ScInS₃ (space group P3m1, no. 156), neutral vacancy on the sulfur sublattice, S-rich conditions | ML-r²SCAN | ΔE_f 1.90 eV
YNa₂SbTe₄ (space group P3m1, no. 156), neutral vacancy on the sodium sublattice, Na-rich conditions | ML-r2SCAN+rVV10 | ΔE_f 2.20 eV
Bi₃S₄ (space group R3̄m, no. 166), neutral vacancy on the sulfur sublattice, S-rich conditions | ML-r²SCAN | ΔE_f 0.70 eV
MgBeTe3S (space group P4/n), neutral S vacancy, S-rich | ML-r2SCAN+rVV10 | ΔE_f 2.96 eV